Estimated by a model fitted to DFT

[ML-predicted r2SCAN+rVV10] antifluorite K2Te (110) on top of rhombohedral KErS2 (10-14): ideal work of separation = 0.37 J/m^2
[ML-predicted r2SCAN+rVV10] orthorhombic KAuO2 (011) on top of rhombohedral Sr2NBr (0001): ideal work of separation = 0.48 J/m^2
[ML-predicted r2SCAN+rVV10] antiperovskite Ti3AlC (111) on top of tetragonal Sn (101): ideal work of separation = 2.71 J/m^2
[ML-predicted r2SCAN+rVV10] A15 Nb3Au (110) on top of tetragonal Mo3B2 (110): ideal work of separation = 5.56 J/m^2
[ML-predicted r2SCAN+rVV10] α-Ta (110) on top of orthorhombic AgCuS (100) (remark: this method failed a lab check: work of separation): ideal work of separation = 3.11 J/m^2
[ML-predicted r2SCAN+rVV10] monoclinic Pt6Si5 (001) on top of hexagonal Hf (0001): ideal work of separation = 4.34 J/m^2
[ML-predicted r2SCAN+rVV10] cubic YPd3 (111) on top of perovskite Ti3AlN (100): ideal work of separation = 3.08 J/m^2
[ML-predicted r2SCAN+rVV10] Pm-3m ScRh3(100) on Fm-3m LiH(100) (remark: this method failed a lab check: work of separation): ideal work of separation = 2.77 J/m^2
[ML-predicted r2SCAN+rVV10] orthorhombic SrCO3 (101) on top of t-HfO2 (100): ideal work of separation = 1.12 J/m^2
[ML-predicted r2SCAN+rVV10] hexagonal Ru (0001) on top of hexagonal YGa2 (11-20): ideal work of separation = 3.62 J/m^2
[ML-predicted r2SCAN+rVV10] cubic Ta3Al2C (110) on top of L12-ordered CuAu3 (110): ideal work of separation = 4 J/m^2
[ML-predicted r2SCAN+rVV10] cubic ScNiSb (110) on top of cubic Cs2TeCl6 (110): ideal work of separation = 1.45 J/m^2